Neural-network predictions for real and hypothetical materials:

Li4Be4V3SiO15F (Cm, no. 8), neutral point defect v_O, O-rich; ML-r2SCAN+U; ΔE_f 4.56 eV
a-Si0.72Y0.28O1.86; ML-r2SCAN+rVV10 (remark: a learned potential made the glass); mass density 3.15 g/cm^3